Estimates for ideal, clean interfaces

ML-r²SCAN+rVV10 run on film of Mg(10-10) on CuAlTe2(103) (remark: this method failed a lab check: work of separation) finished: work of separation W_sep = 0.96 J/m2
ML-r²SCAN+rVV10 run on film of YbSi2(10-11) on ZrSe2(0001) (remark: this method failed a lab check: work of separation) finished: work of separation W_sep = 0.66 J/m2
ML-r²SCAN+rVV10 run on film of Ni3Sn4(001) on OsP2(101) (remark: this method failed a lab check: work of separation) finished: work of separation W_sep = 2.33 J/m2
ML-r²SCAN+rVV10 run on I41/amd MoB(001) on I4/mmm In(110) finished: work of separation W_sep = 1.89 J/m2
ML-r²SCAN+rVV10 run on film of ZrGe(001) on Ni3C(01-12) finished: work of separation W_sep = 3.51 J/m2
ML-r²SCAN+rVV10 run on film of V3Si(100) on BaS(100) (remark: this method failed a lab check: work of separation) finished: work of separation W_sep = 1.8 J/m2
ML-r²SCAN+rVV10 run on film of LaN(100) on CaGe2O5(010) finished: work of separation W_sep = 0.68 J/m2
ML-r²SCAN+rVV10 run on film of Fe4N(110) on Cu6Sn5(001) finished: work of separation W_sep = 3.14 J/m2